Estimated by a model fitted to DFT

[ML-predicted r2SCAN+rVV10] ScTaO4 (010) [P2/c]/SiO2 (001) [P4_12_12]: ideal work of separation = 2.9 J/m2
[ML-predicted r2SCAN+rVV10] ZrSi (111) [Cmcm]/SrZn2As2 (10-11) [P-3m1] (remark: this method failed a lab check: work of separation): ideal work of separation = 1 J/m2
[ML-predicted r2SCAN+rVV10] R-3m PtTe(0001) on R-3 CrI3(0001) (remark: this method failed a lab check: work of separation): ideal work of separation = 0.4 J/m2
[ML-predicted r2SCAN+rVV10] I4/mmm Ba4Sb2O(001) on C2/c Y2MoO6(100): ideal work of separation = 1.1 J/m2
[ML-predicted r2SCAN+rVV10] LaPt2 (110) [Fd-3m]/LaRh (001) [Cmcm]: ideal work of separation = 2.6 J/m2
[ML-predicted r2SCAN+rVV10] Al (110) [Fm-3m]/NbAu2 (11-20) [P6/mmm]: ideal work of separation = 3 J/m2
[ML-predicted r2SCAN+rVV10] BaMg2As2 (0001) [P-3m1]/WSe2 (0001) [P6_3/mmc]: ideal work of separation = 0.4 J/m2
[ML-predicted r2SCAN+rVV10] Ir3Si4 (100) [Pnma]/ScRh3 (110) [Pm-3m]: ideal work of separation = 5 J/m2
[ML-predicted r2SCAN+rVV10] Mg2Si (111) [Fm-3m]/AlP (111)B [F-43m]: ideal work of separation = 0.9 J/m2
[ML-predicted r2SCAN+rVV10] MgCu2 (110) [Fd-3m]/HoN (100) [Fm-3m] (remark: this method failed a lab check: work of separation): ideal work of separation = 1.8 J/m2
[ML-predicted r2SCAN+rVV10] InP (111)B [F-43m]/PbI2 (0001) [P6_3mc] [4H polytype]: ideal work of separation = 0.2 J/m2
[ML-predicted r2SCAN+rVV10] MnIr (110) [P4/mmm]/PtIn2 (111) [Fm-3m]: ideal work of separation = 2.7 J/m2
[ML-predicted r2SCAN+rVV10] TaTe2 (20-1) [C2/m]/Mg (10-11) [P6_3/mmc]: ideal work of separation = 0.9 J/m2
[ML-predicted r2SCAN+rVV10] In (001) [I4/mmm]/GeS (100) [Pnma] (remark: this method failed a lab check: work of separation): ideal work of separation = 0.5 J/m2
[ML-predicted r2SCAN+rVV10] Sr3Sn2O7 (100) [Cmcm]/Bi2In4S9 (001) [P2_1/m]: ideal work of separation = 0.7 J/m2
[ML-predicted r2SCAN+rVV10] CuInSe2 (101) [I-42d]/CdZnTe2 (100) [P-4m2] [zincblende (110)]: ideal work of separation = 0.5 J/m2
[ML-predicted r2SCAN+rVV10] ZrB12 (100) [Fm-3m]/Mg (0001) [P6_3/mmc]: ideal work of separation = 2.5 J/m2
[ML-predicted r2SCAN+rVV10] P4/mbm Hf3Ge2(100) on Pnma Ca2Ge(100) (remark: this method failed a lab check: work of separation): ideal work of separation = 1.7 J/m2
[ML-predicted r2SCAN+rVV10] As (0001) [R-3m]/NiSi (011) [Pnma]: ideal work of separation = 1.1 J/m2
[ML-predicted r2SCAN+rVV10] P6/mmm LaCu2(0001) on R3m ZrCl2(0001) (remark: this method failed a lab check: work of separation): ideal work of separation = 0.4 J/m2
[ML-predicted r2SCAN+rVV10] Ir (100) [Fm-3m]/PdSe2 (001) [Pbca] (remark: this method failed a lab check: work of separation): ideal work of separation = 2.2 J/m2
[ML-predicted r2SCAN+rVV10] TbMg (110) [Pm-3m]/ScN (100) [Fm-3m] (remark: this method failed a lab check: work of separation): ideal work of separation = 1.6 J/m2
[ML-predicted r2SCAN+rVV10] Nb3Pt (111) [Pm-3n]/Ag (111) [Fm-3m]: ideal work of separation = 2.8 J/m2
[ML-predicted r2SCAN+rVV10] NiAl (110) [Pm-3m]/As (0001) [R-3m]: ideal work of separation = 0.9 J/m2
[ML-predicted r2SCAN+rVV10] Al3Sc(111) on ZrO2(001) (baddeleyite structure) (remark: this method failed a lab check: a work of adhesion's change between two substrates): ideal work of separation = 1.5 J/m2
[ML-predicted r2SCAN+rVV10] P-3m1 Nd2O2S(0001) on P2/c ZnWO4(110): ideal work of separation = 1.2 J/m2
[ML-predicted r2SCAN+rVV10] CuAu3 (100) [Pm-3m]/Ta3B2 (100) [P4/mbm]: ideal work of separation = 3.9 J/m2
[ML-predicted r2SCAN+rVV10] Y(0001) on CoSi(110) (FeSi structure) (remark: this method has passed no lab check, and failed one on pairs that react): ideal work of separation = 3.5 J/m2
[ML-predicted r2SCAN+rVV10] Ag3Sn (100) [Pmmn]/LaCu2 (10-11) [P6/mmm]: ideal work of separation = 1.9 J/m2
[ML-predicted r2SCAN+rVV10] ScAlO3 (110) [Pnma]/InF3 (0001) [R-3c]: ideal work of separation = 1.5 J/m2
[ML-predicted r2SCAN+rVV10] Ti2N (111) [P4_2/mnm]/SrF2 (110) [Fm-3m] (remark: this method failed a lab check: work of separation): ideal work of separation = 0.7 J/m2
[ML-predicted r2SCAN+rVV10] ZrO2 (111) [Fm-3m]/BaZrO3 (100) [Pm-3m]: ideal work of separation = 1.6 J/m2